Surrogate-model predictions

{"compound": "Ba(110) on ZrSi(210) (FeB structure)", "method": "ML-r2SCAN+rVV10", "remark": "this method has passed no lab check, and failed one on pairs that react", "work of separation [J m-2]": 1.49}
{"compound": "cubic InAs(110)/rhombohedral RbHoSe₂(101̄4) interface", "method": "ML-r2SCAN+rVV10", "work of separation [J m-2]": 0.44}